Surrogate-model predictions

surrogate HSE06 predicts that the complex formed by a Na dopant on a Ge site and a Ti dopant on a Ge site in alpha-quartz GeO2 (remark: shallow levels aren't counted) has a (+1/+2) charge transition level above the VBM of 0.49 eV. estimated HSE06 gives interstitial N next to interstitial Ni in alpha-Al2O3 (space group R-3c) a pair binding energy (N_i• + Ni_i•• ⇌ (N_i-Ni_i)•••, positive means attraction) of -0.16 eV. surrogate HSE06 predicts that the complex formed by a Nb dopant on a Si site and Li at an interstitial site in α-quartz SiO2 (space group P3221) has a pair binding energy (neutral defects, positive means attraction) of 3.11 eV. estimated r2SCAN gives vacancy-mediated Zn diffusion on the Ir sublattice in fcc Ir a migration barrier of 2.35 eV.